Compound, Space group, Case, Method, Remark, Result
rhombohedral B12In19RhO48, R-3, -, ML-r2SCANh, -, estimated E_gap 3.00 eV
Hf0.6Sc0.4O1.8 on ML MoTe2, -, -, ML-r2SCAN with hybrid band edges, a learned potential made the glass; this method failed a lab check, band offset CBM(insulator) − CBM(semiconductor) 1.99 eV
Cs4K7Hf3Si7N7O16, Cm, -, ML-r2SCAN+rVV10, without LO-TO splitting, highest Γ-point phonon frequency 1122 cm⁻¹
rhombohedral Pr5AlReCO8, R3m, -, ML-r2SCAN, -, formation energy from the elements -2.87 eV per atom
Si0.59Sr0.24K0.17O1.505 glass, -, -, ML-r2SCAN, a learned potential made the glass, static dielectric constant 7.20
Nb0.27K0.27Ti0.26Hf0.2O1.73 glass, -, -, ML-r2SCAN+rVV10, a learned potential made the glass, energy of formation ΔEf -3.13 eV per atom
P6/mmm LaGa2(10-11) on P-4m2 InGaP2(100) [zincblende (110)], -, -, ML-r2SCAN+rVV10 with HSE06 band edges, this method failed a lab check, Ec − EF at the interface 0.84 eV
"CaHfO3/YxBi1−xScO3 (x = 0.5) heterojunction, coherently strained to (001)-oriented BaSnO3", -, -, an ML model of a dielectric-dependent hybrid + SOC, this method failed a lab check, band offset CBM(second layer) − CBM(first layer) -1.21 eV
Y2MnBBi, Cm, (11-2) surface, ML-r2SCAN+rVV10, -, vacuum work function 3.54 eV
trigonal Ba3Y4SnPdO13, P-31m, point defect O_i, ML-r2SCAN+rVV10 with HSE06 band edges, further charges may be stable, (+/0) defect level above the top of the valence band 0.72 eV
orthorhombic Ba2Ac2GeSe2S, Pmma, (100) surface, ML-r2SCAN, -, specific surface energy 0.44 J m⁻²
ZrSi2(010) (Cmcm) with an Al(111) (Fm-3m) overlayer, -, -, ML-r2SCAN+rVV10, this method failed a lab check, separation work 2.73 J m⁻²
cubic LiSmNi4, F-43m, (100) surface, an ML model of the study of adsorption in HSE06 (starting from r2SCAN's structures), -, ΔE_ads(OH) at the HSE06 level -1.52 eV
rhombohedral Rh3InSnS2, R-3m, -, ML-r2SCAN+rVV10, without LO-TO splitting, highest Γ-point phonon frequency 398 cm⁻¹
Bi3SbS6, Pm, -, ML-r2SCAN, -, estimated E_gap 1.30 eV
SrMgSc4Ga2Au2, P1, -, ML-r2SCAN, -, plasma energy 1.80 eV
PbClF(001) (P4/nmm) on Ca3BiN(100) (Pm-3m), -, -, ML-r2SCAN+rVV10 with HSE06 band edges, -, band offset VBM(film) − VBM(substrate) -4.27 eV
"InxGa1−xP (x = 0.5)/InxAl1−xP (x = 0.5625) heterojunction, coherently strained to (001)-oriented GaAs", -, -, ML-HSE06 + SOC, this method failed a lab check, band offset VBM(first layer) − VBM(second layer) 0.21 eV
Cd4TeSe3, Pmm2, Cr on Cd's site, ML-HSE06, further charges may be stable, (+/0) defect level above the top of the valence band 0.19 eV
monoclinic Al2Se4O11, C2/c, -, ML-r2SCANh, -, electronic contribution to the dielectric constant 3.29
InAlP2(001) covered by Tb, -, -, ML-r2SCAN, -, specific interface energy γi -3.11 J m⁻²
orthorhombic KBr2, Pnna, -, ML-r2SCAN+rVV10, -, valence-band hole effective mass 2.74 m0
PdCu3 on 6H-SiC(000-1), -, -, ML-r2SCAN, -, specific interface energy γi 1.30 J m⁻²
Si0.54La0.35Hf0.11O1.825 glass, -, -, ML-r2SCAN+rVV10, a learned potential made the glass, energy of formation ΔEf -3.37 eV per atom